{"compound": "Sb4S3N3", "space_group": "Pmc21", "method": "ML-HSE06+D3", "estimated energy gap [eV]": 1.0}
{"compound": "orthorhombic Mg2Be3Se4S", "space_group": "Cmc2_1, No. 36", "method": "ML-DFT-HSE06", "estimated energy gap [eV]": 4.1}
{"compound": "triclinic Te2I3Br3Cl2", "space_group": "P-1, No. 2", "method": "ML-DFT-HSE06", "estimated energy gap [eV]": 2.3}
{"compound": "rhombohedral Li2ZrBr6", "space_group": "R-3, No. 148", "method": "ML-HSE06+D3", "estimated energy gap [eV]": 3.8}
{"compound": "monoclinic RaLaH2ClO4", "space_group": "P2_1, No. 4", "method": "ML-DFT-HSE06", "estimated energy gap [eV]": 6.1}
{"compound": "PbAc2Br8", "space_group": "C2/m", "method": "ML-DFT-HSE06", "estimated energy gap [eV]": 4.1}
{"compound": "monoclinic Hf5Mg4Sn6F40", "space_group": "C2, No. 5", "method": "ML-DFT-HSE06", "estimated energy gap [eV]": 5.5}
{"compound": "BaMn(AsO4)2", "space_group": "P-3", "method": "ML-DFT-HSE06", "estimated energy gap [eV]": 3.7}
{"compound": "orthorhombic Li2BaNb2O7", "space_group": "Cmcm, No. 63", "method": "ML-DD-RSH-CAM with spin-orbit coupling", "estimated energy gap [eV]": 4.6}
{"compound": "triclinic NbAgTcSe6", "space_group": "P1, No. 1", "method": "ML-HSE06+D3", "estimated energy gap [eV]": 0.5}
{"compound": "tetragonal SrOs2Zn2", "space_group": "I4/mmm, No. 139", "method": "ML-DFT-HSE06", "estimated energy gap [eV]": 0.0}
{"compound": "monoclinic AuAs2S2", "space_group": "P2_1/m, No. 11", "method": "ML-DFT-HSE06", "estimated energy gap [eV]": 0.0}
{"compound": "trigonal LaAgSe2", "space_group": "P3m1, No. 156", "method": "ML-DFT-HSE06", "estimated energy gap [eV]": 2.6}
{"compound": "Si4AgS2O2F2", "space_group": "P-1", "method": "ML-DFT-HSE06", "estimated energy gap [eV]": 2.5}
{"compound": "monoclinic Ga9Al15O32", "space_group": "C2, No. 5", "method": "ML-DFT-HSE06", "estimated energy gap [eV]": 3.9}
{"compound": "Ca2Cd2P2S", "space_group": "Im-3", "method": "ML-DD-RSH-CAM with spin-orbit coupling", "estimated energy gap [eV]": 2.2}
{"compound": "Bi2NiS4", "space_group": "C2/m", "method": "ML-DFT-HSE06", "estimated energy gap [eV]": 1.8}
{"compound": "monoclinic LiFe2Ru2O8(OH)·H2O", "space_group": "Cm, No. 8", "method": "ML-DFT-HSE06", "estimated energy gap [eV]": 1.3}
{"compound": "ZrAsTe", "space_group": "Immm", "method": "ML-HSE06+D3", "estimated energy gap [eV]": 0.0}
{"compound": "triclinic NaSrAs3O9·3H2O", "space_group": "P-1, No. 2", "method": "ML-DFT-HSE06", "estimated energy gap [eV]": 5.8}
{"compound": "rhombohedral MgHf2N2S2", "space_group": "R-3m, No. 166", "method": "ML-DFT-HSE06", "estimated energy gap [eV]": 2.6}
{"compound": "Ba3Ge4", "space_group": "P-4m2", "method": "ML-DFT-HSE06", "estimated energy gap [eV]": 0.0}
{"compound": "rhombohedral Rb6RuF12", "space_group": "R-3, No. 148", "method": "ML-DFT-HSE06", "estimated energy gap [eV]": 1.5}
{"compound": "SrSiIO6", "space_group": "P21", "method": "ML-DFT-HSE06", "estimated energy gap [eV]": 2.2}